* Li7CuTe2O10 (space group P-1): ML-r2SCAN meta-GGA static dielectric constant 13.1